* WOsSb in P-62m: ML-r2SCAN predicted E_gap 0.00 eV
* YZrC2 in Fd-3m: ML-r2SCAN predicted E_gap 0.00 eV
* Sr16Y15PdO48 in Cm: ML-r2SCAN+U predicted E_gap 0.72 eV
* TlCu3In6SiTe13 in R3: ML-r2SCAN+rVV10 predicted E_gap 0.95 eV
* Sc2Fe5SiGe2 in Pbam: ML-r2SCAN predicted E_gap 0.00 eV
* Sc3Nb2SiTe7 in R3m: ML-r2SCAN predicted E_gap 0.00 eV
* Ni2TiSi in Pnma: ML-r2SCAN predicted E_gap 0.00 eV
* Hf4Nb3Al19Cr3Ir6 in I-4m2: ML-r2SCAN predicted E_gap 0.00 eV